Neural-network predictions for possibly hypothetical materials.

At the ML-DFT-r2SCAN level, the (21-31) Ba2RuIr3 surface [R-3m, No. 166] shows an E_vac − EF of 2.5 eV. At the ML-r²SCAN with HSE06 band edges level, a Li-on-P antisite in Li2CuPSe4 [I-4, No. 82] (growth conditions most conducive to defect formation) (remark: further charges may be stable) shows a formation energy with the Fermi level at midgap of 1.5 eV. According to ML-r²SCAN with HSE06's shift, Nb0.51Zr0.29Hf0.2O2.25 glass (remark: a learned potential made the glass; this method failed a lab check) has a predicted Tauc gap of 4.3 eV. At the ML-DFT-r2SCAN level, a crystalline Pt3Al/a-ZrO2 gate stack (remark: a learned potential made the glass) shows an unrelaxed Wad of 1.9 J m-2. According to ML-r²SCAN on a learned potential's paths, Ga migration by the interstitial mechanism in Sm3MgSc2GaFe2 [P63/mmc] (path: the easiest) has a migration energy of 0.7 eV. According to ML-DFT-r2SCAN, La3RhTe2 [P-3m1, No. 164] has a compression modulus of 57 GPa. According to ML-r²SCAN, quasi-harmonic to first order, SiSn2P3 [P-1, No. 2] has an αV/3 at room temperature (r2SCAN) of 9 10⁻⁶/K. According to ML-DFT-r2SCAN, the (010) Na6Si5P2Cl2O14 surface [Pna21, No. 33] has an ionization potential (IP) of 5.1 eV. At the ML-DFT-r2SCAN level, YbAgAl6 [Pnnm, No. 58] shows a formation energy from the elements of -0.2 eV/atom. According to ML-DFT-r2SCAN, a film of NbN on AlSb(001) has an interface energy of 0.0 J m-2. At the ML-r²SCAN+rVV10 level, silicon aluminum calcium oxynitride glass (Al/(Si+Al+Ca) = 0.37, Ca/(Si+Al+Ca) = 0.15, N/(N+O) = 0.42) (remark: a learned potential made the glass) shows a modulus of elasticity in tension of 145 GPa. At the ML-r²SCAN+rVV10 level, FePt(101)/tetragonal MoO2(100) (remark: this method failed a lab check) shows an ideal work of separation (W_sep) of 1.9 J m-2. At the ML-DFT-r2SCAN level, NiPd6Ga2 [Fmmm, No. 69] shows a formation energy from the elements of -0.4 eV/atom. According to ML-r²SCAN+rVV10, ordered MgTe0.8Se0.2 [I-4m2, No. 119] (temperature: 300 K) has a κL (isotopically pure) of 10 W/(m K). According to ML-DFT-r2SCAN, a dilute Al solute in Pd [Fm-3m] has a solution enthalpy referenced to the pure solute element of -2.7 eV. According to ML-r²SCAN+rVV10, MgSc2S4(110)/AgCl(110) (remark: this method failed a lab check) has an ideal work of separation (W_sep) of 0.9 J m-2.